Sr2Fe0.7Ni0.3TeO6 (ML-estimated highest optical mode frequency: 22 THz)
Chapter 3 focuses on BaCr2S2O11, with an ML-estimated highest phonon frequency of 37.1 THz.